Neural-network predictions:

[ML-r2SCAN+rVV10 with HSE06 band edges] LaNi2 (110)/HfSiO4 (100) Schottky contact (remark: this method failed a lab check): Schottky barrier Φn = 2.17 eV